Crystal, Symmetry, Method, Result
Sr2SnMoO6, P21/c, ML-r2SCAN and HSE06, optical dielectric constant 4.50
NdHfAsO6, "P312, No. 149", ML-HSE06 hybrid DFT, optical dielectric constant 3.70
Na4Ta3VSi4O20, "R3m, No. 160", ML-HSE06 hybrid DFT, optical dielectric constant 3.28
LiMg2AlO4, Pmn21, ML-r2SCAN meta-GGA, optical dielectric constant calculated with r2SCAN 2.69
GdY(PO4)2, "I-4m2, No. 119", "ML-HSE06, on the structure from r2SCAN+U", optical dielectric constant 3.00
Zn3Si5C2P6, I-43m, ML-r2SCAN meta-GGA, optical dielectric constant calculated with r2SCAN 9.6
NiPtSiP2Se, "Pca2_1, No. 29", ML-r2SCAN meta-GGA, optical dielectric constant calculated with r2SCAN 21.5
TlAg2SbS4, "P1, No. 1", ML-r2SCAN meta-GGA, optical dielectric constant calculated with r2SCAN 7.36
NaZn4(PO3)3, P-1, ML-HSE06 hybrid DFT, optical dielectric constant 2.94
C16H20N2, "P2_1/c, No. 14", ML-r2SCAN meta-GGA, optical dielectric constant calculated with r2SCAN 2.85
Nb2V3SbO15, "R3m, No. 160", ML-r2SCANh, optical dielectric constant 4.11
YAgSn2Se4, P2/m, ML-r2SCAN and r2SCAN+rVV10, optical dielectric constant 13.6
Mg2CoNb2O8, "C2/c, No. 15", ML-HSE06 hybrid DFT, optical dielectric constant 4.19
YAg2SbSe4, "P2/m, No. 10", ML-r2SCAN meta-GGA, optical dielectric constant 15.0
GaNb4S8, "P1, No. 1", ML-HSE06 hybrid DFT, optical dielectric constant 11.2
ordered Sr0.25Ca0.75MgF4, "Pc, No. 7", ML-r2SCAN meta-GGA, optical dielectric constant 2.11
Be7MgF24O48, "Cmmm, No. 65", ML-r2SCAN meta-GGA, optical dielectric constant 2.52
H19C11N18ClO5, Ima2, ML-r2SCAN meta-GGA, optical dielectric constant 2.72
Ni3Mn3V4O16, "C222_1, No. 20", ML-HSE06 hybrid DFT, optical dielectric constant 4.63
KInGe2O6, "C2/c, No. 15", ML-HSE06 hybrid DFT, optical dielectric constant 3.10
Rb2In2B2P4O16(OH)2, "P-1, No. 2", ML-r2SCAN meta-GGA, optical dielectric constant 2.57
Ge2Sb2S5, "P-43m, No. 215", ML-r2SCAN meta-GGA, optical dielectric constant calculated with r2SCAN 9.6
La2SF4, R-3m, ML-r2SCAN meta-GGA, optical dielectric constant 3.84
CrV(PO4)2, "P1, No. 1", ML-HSE06 hybrid DFT, optical dielectric constant 3.40
Li2BaMg(PO4)2, P-3, "ML-HSE06, on the structure from HSEsol", ion-clamped dielectric constant from the HSE06 hybrid functional 2.70
K2NaAlSb2, Ibam, ML-HSEsol, optical dielectric constant 6.52
HgFeSbO5, "Cm, No. 8", ML-HSE06 hybrid DFT, optical dielectric constant 4.49
SrF2 (strontium difluoride), "P4_2/mnm, No. 136", ML-HSE06 hybrid DFT, optical dielectric constant 1.92
Sb2AsOF13, "P2_1/c, No. 14", ML-r2SCAN meta-GGA, optical dielectric constant calculated with r2SCAN 2.05
ordered Rb0.5Na0.5BH4, "Amm2, No. 38", ML-HSE06 hybrid DFT, optical dielectric constant 2.28
MgGaIO6, "P321, No. 150", ML-HSE06 hybrid DFT, optical dielectric constant 3.48
C14H13N3O6, "P2_1, No. 4", ML-r2SCAN meta-GGA, optical dielectric constant calculated with r2SCAN 2.97